Surrogate-model predictions

| Compound | Space group | Case | Method | Remark | Result |
|---|---|---|---|---|---|
| GaN | - | pair made of interstitial Li and interstitial H | ML-predicted HSE06 hybrid DFT | shallow levels aren't counted | E(0/+2) - E_VBM 2.21 eV |
| beta-Si3N4 | P63/m | Ta on Si's site next to interstitial Mn | ML-predicted HSE06 hybrid DFT | shallow levels aren't counted | E(+2/+3) - E_VBM 0.87 eV |
| baddeleyite-type HfO2 | - | pair made of interstitial Co and Hf-site In | estimated HSE06 hybrid DFT | shallow levels aren't counted | E(−2/−1) - E_VBM 5.2 eV |
| alpha-quartz GeO2 | P3_121 | pair made of Ge-site Y and O-site P | estimated HSE06 hybrid DFT | shallow levels aren't counted | E(−2/−1) - E_VBM 4.55 eV |
| wurtzite AlN | P63mc | Hf on Al's site next to Mn on Al's site | estimated HSE06 hybrid DFT | shallow levels aren't counted | E(+1/+2) - E_VBM 0.76 eV |
| InP | - | pair made of interstitial Co and In-site Mg | ML-estimated HSE06 hybrid DFT | shallow levels aren't counted | E(0/+1) - E_VBM 0.62 eV |
| 4H-SiC | P63mc | Mg on Si's site next to interstitial vanadium (V, which isn't a vacancy) | ML-HSE06 hybrid DFT | shallow levels aren't counted | E(0/+1) - E_VBM 1.33 eV |
| alpha-quartz O2Si | P3_221 | pair made of interstitial Fe and Si-site Ba | ML-predicted HSE06 hybrid DFT | shallow levels aren't counted | E(−2/−1) - E_VBM 6.74 eV |
| monoclinic HfO4Zr | Pc | pair made of interstitial C and Hf-site W, atomically ordered alloy | ML-predicted HSE06 hybrid DFT | shallow levels aren't counted | E(+4/+6) - E_VBM 2.47 eV |
| zinc-blende CdTe | F-43m | interstitial Cr next to interstitial H | ML-HSE06 hybrid DFT | shallow levels aren't counted | E(+1/+2) - E_VBM 0.35 eV |
| theta-Al2O3 | - | pair made of Al-site La and Al-site Ca | surrogate HSE06 hybrid DFT | shallow levels aren't counted | E(+1/+2) - E_VBM 0.18 eV |
| BN | F-43m | C on N's site next to Ta on B's site | ML-HSE06 hybrid DFT | shallow levels aren't counted | E(0/+1) - E_VBM 4.36 eV |